A fitted model's guesses for real and hypothetical materials.

When the In0.0625Al0.125Ga0.8125As/GaSb0.0625P0.9375 heterojunction, (001) orientation, at the in-plane lattice constant of GaAs is calculated with ML-HSE06 + spin-orbit coupling (remark: this method failed a lab check), the VBO (In0.0625Al0.125Ga0.8125As relative to GaP0.9375Sb0.0625) is 0.10 eV.
We ran an ML model of a dielectric-dependent hybrid + spin-orbit coupling on the β-Al1.5In0.25Ga0.25O3/β-AlGa0.5In0.5O3 heterojunction, (001) orientation, at the in-plane lattice constant of β-Al0.75Ga1.25O3 (remark: this method failed a lab check) and found that its CBO (β-AlIn0.5Ga0.5O3 relative to β-Al1.5In0.25Ga0.25O3) is -0.82 eV.
When Se on Sn's site in BaZnSnSe4 in Pnnm (in the growth that favours it most) is calculated with ML-r²SCAN+rVV10 with HSE06 band edges (remark: further charges may be stable), the defect formation energy E^f for a mid-gap Fermi level is 1.41 eV.
When the GaSb0.3125P0.6875/MgSe0.125S0.875 heterojunction, (001) orientation, at the in-plane lattice constant of In0.0625Al0.8125Ga0.125As0.9375Sb0.0625 is calculated with ML-HSE06 + spin-orbit coupling (remark: this method failed a lab check), the VBO (GaP0.6875Sb0.3125 relative to MgS0.875Se0.125) is 2.41 eV.
We ran ML-r²SCAN on the neutral Hf vacancy in HfNiRh2 in P6_3/m, no. 176 (Hf-rich) and found that its E_form is 5.33 eV.
We ran ML-r²SCAN on BeSiP2 in I-42d, no. 122 and found that its rigidity modulus is 77 GPa.
We ran ML-r²SCAN on SrZn2Al3 in P6/mmm, no. 191 and found that its estimated energy band gap is 0.00 eV.
When Ho26YbIr27 in Pm-3m is calculated with ML-r²SCAN, the plasma frequency ω_p is 3.52 eV.